Estimates, from a fitted model

# ML-estimated bulk modulus [GPa]; ML-estimated thermal conductivity [W/(m K)]
BrGaO 29 4.62
CaTi1.34Si0.66O5 130 2.42
Sr2NiO2Zn2Se2 65 2.05
Ba8Ag2F11 43 4.09
In2CoSe4 37 2.17
KIn(SiO3)2 90 4.11
Sr5HP3 44 1.67
AsMnSe3 33 3.41
F2 4.0 2.33
SrMgGe2O6 100 3.83
BN3 27 16.3
NiAg 130 85
VSb0.05N0.95 260 18.5
V3P3H4S5 36 4.48
KZn2CdF7 (Fd-3m) 72 1.96
P2FeO4 56 3.21
CsNa(NH2)2 17 1.42
PdAs 120 19.2
Ca1.01Sn0.8585Zr0.1515Fe0.01Si0.98O5 120 2.75
Fe2Co5SnGe4 160 8.8
LiVN2 90 14.4
MgNi2H6 80 24.5
Sb4H4NClO6 30 1.08
CeCoO5 80 4.15
Ce2Ru7P4 180 5.2
Na2CoSiO4 (sodium cobalt orthosilicate) 80 2.84
SrNiSi2O6 110 3.78
CrInO4 59 5.6
Sm2Zr2S7 80 1.06
LuCo2O4 (R-3m) 190 5.7
SrSnSe3 42 0.69
TaNbGa2O8 200 2.57